monoclinic sodium manganese indium chloride (NaMnInCl4) (space group P21/m) | ML-r²SCAN+U | average electron effective mass: 1.28 mₑ
amorphous W82Zr18 alloy | ML-r2SCAN (remark: a learned potential made the glass) | energy of formation: 0.37 eV atom⁻¹